Surrogate-model predictions

Compound  Functional  Remark  Work of separation [J/m²]
P-4m2 AlGaAs2(001) [zincblende (100)] on P4/nmm LaCuOS(102)  ML-predicted r2SCAN+rVV10  -  0.93
Fm-3m Ir(100) deposited on P-3m1 HfSe2(0001)  ML-predicted r2SCAN+rVV10  this method failed a lab check: work of separation  1.26
Fm-3m KCl(100) deposited on Fm-3m AgBr(110)  ML-predicted r2SCAN+rVV10  -  0.33
P-4m2 InGaP2(001) [zincblende (100)] deposited on I-42d CaGeN2(001)  ML-predicted r2SCAN+rVV10  -  1.92
R-3c Zr3O(10-11) deposited on Pnnm CrB4(100)  ML-predicted r2SCAN+rVV10  -  5.71
Pnma Ir2Si(001) deposited on P3_121 IrGe4(0001)  ML-predicted r2SCAN+rVV10  -  3.3
Pm-3n Nb3Sn(110) deposited on R-3m Ca2PI(10-14)  ML-predicted r2SCAN+rVV10  this method failed a lab check: work of separation  1.53
Pd(001)–Ti-terminated Ti2SnC(0001) (211 MAX type) interface  ML-predicted r2SCAN+rVV10  this method has passed no lab check, and failed one on pairs that react  5.62
Fm-3m YB12(110) deposited on I4/m Ti5Te4(100)  ML-predicted r2SCAN+rVV10  -  1.19
Cmcm HfSi2(010) on R-3m Ti5Al2C3(0001)  ML-predicted r2SCAN+rVV10  -  5.14
AgMg(110)–SnO2-terminated BaSnO3(001) (cubic perovskite type) interface  ML-predicted r2SCAN+rVV10  this method failed a lab check: a work of adhesion's change between two substrates  2.07
Pm-3m TlCl(100) deposited on Cc Cu2GeS3(010)  ML-predicted r2SCAN+rVV10  -  0.44
Imm2 Cu2SnTe3(101) deposited on P6_3/mmc Co(0001)  ML-predicted r2SCAN+rVV10  -  1.74
Fm-3m Ca(110) deposited on Fm-3m Co2FeAl(110)  ML-predicted r2SCAN+rVV10  -  2.27
Pd(001)–CoSi(110) (FeSi type) interface  ML-predicted r2SCAN+rVV10  this method has passed no lab check, and failed one on pairs that react  3.92
Fm-3m Cu(111) deposited on Pnnm CuSe2(010)  ML-predicted r2SCAN+rVV10  -  1.5
Sr(001)–YF3(010) (β-YF3 type) interface  ML-predicted r2SCAN+rVV10  this method failed a lab check: a work of adhesion's change between two substrates  0.48
P63/mmc CuS(0001) on Cmcm Hf3AlN(001)  ML-predicted r2SCAN+rVV10  -  2.95
P63/mmc BaAgP(0001) on I4122 CdAs2(100)  ML-predicted r2SCAN+rVV10  -  1.61
P6_3/mmc MnBi(10-10) deposited on I-42m Cu2ZnSiTe4(103)  ML-predicted r2SCAN+rVV10  this method failed a lab check: work of separation  0.81
P6_3mc Ru7B3(10-10) deposited on P4/nmm ZrS(001)  ML-predicted r2SCAN+rVV10  -  2.49
Fm-3m ZrB12(100) deposited on Pm-3n W(100)  ML-predicted r2SCAN+rVV10  -  7.35
Pnma TiSi(001) deposited on Fm-3m YH2(111)  ML-predicted r2SCAN+rVV10  -  2.31
Pm-3m NbIr3(100) deposited on Pnma Sb2S3(101)  ML-predicted r2SCAN+rVV10  this method failed a lab check: work of separation  2.94
Pmmn RuB2(001) deposited on I4_1/amd HfSiO4(110)  ML-predicted r2SCAN+rVV10  this method failed a lab check: work of separation  1.47
Fm-3m PbTe(100) deposited on I-42m NiSi3P4(100)  ML-predicted r2SCAN+rVV10  -  0.46
Be(0001)–VB(101) (CrB type) interface  ML-predicted r2SCAN+rVV10  this method has passed no lab check, and failed one on pairs that react  3.64
R-3m CaCN2(11-20) deposited on F-43m ZnS(110)  ML-predicted r2SCAN+rVV10  -  0.79
Pnma CaTiO3(100) deposited on Fdd2 Au2O3(010)  ML-predicted r2SCAN+rVV10  -  2.18
Pm-3n Mo3Ge(111) deposited on Fm-3m Th(100)  ML-predicted r2SCAN+rVV10  -  3.54
R-3m RbNdSe2(10-14) deposited on P2_1/m HfSe3(001)  ML-predicted r2SCAN+rVV10  -  0.36
Cmc2_1 BaMgF4(010) deposited on P-43m Cu3TaTe4(100)  ML-predicted r2SCAN+rVV10  -  0.41